Q: What does ML-r2SCAN give for CrNbN2 [Pnma]?
A: The universal elastic anisotropy index is 0.137.

Task: estimate the ML-r2SCAN result for Rh9PdVTi6 [No. 166].
Answer: universal elastic anisotropy index 0.62

Q: What does ML-r2SCAN give for La3Mg5Fe2P8 [P4/nmm]?
A: The universal elastic anisotropy index is 0.192.

Q: What does ML-r2SCAN+U+rVV10 give for cobalt dioxide [No. 164]?
A: The universal elastic anisotropy index is 12.9.